Estimates for ideal, clean interfaces

We ran surrogate r2SCAN+rVV10 on a film of orthorhombic YGe (010) on cubic Co<sub>2</sub>MnAl (110) and found that its ideal work of separation (W<sub>sep</sub>) is 2.9 J/m2.

We ran surrogate r2SCAN+rVV10 on Fm-3m HfN(100) on F-43m ZnS(110) (remark: this method failed a lab check: work of separation) and found that its ideal work of separation (W<sub>sep</sub>) is 1.19 J/m2.

We ran surrogate r2SCAN+rVV10 on a film of hexagonal PtSb (10-11) on monoclinic BiSe<sub>2</sub> (10-1) (remark: this method failed a lab check: work of separation) and found that its ideal work of separation (W<sub>sep</sub>) is 1.38 J/m2.

When Ibam V6Si5(011) on Pnma PdGe(011) is calculated with surrogate r2SCAN+rVV10, the ideal work of separation (W<sub>sep</sub>) is 2.43 J/m2.

When a film of trigonal La<sub>2</sub>O<sub>2</sub>Se (0001) on tetragonal Sr<sub>4</sub>P<sub>2</sub>O (001) is calculated with surrogate r2SCAN+rVV10, the ideal work of separation (W<sub>sep</sub>) is 0.73 J/m2.

We ran surrogate r2SCAN+rVV10 on a film of orthorhombic Cs<sub>2</sub>S<sub>3</sub> (110) on tetragonal Bi<sub>2</sub>O<sub>2</sub>Se (112) and found that its ideal work of separation (W<sub>sep</sub>) is 0.36 J/m2.

We ran surrogate r2SCAN+rVV10 on a film of cubic TiN (100) on orthorhombic Fe<sub>3</sub>Al<sub>2</sub>Si<sub>4</sub> (001) and found that its ideal work of separation (W<sub>sep</sub>) is 2.78 J/m2.

We ran surrogate r2SCAN+rVV10 on a film of cubic Co<sub>2</sub>MnGe (111) on tetragonal TlInTe<sub>2</sub> (110) (remark: this method failed a lab check: work of separation) and found that its ideal work of separation (W<sub>sep</sub>) is 2.08 J/m2.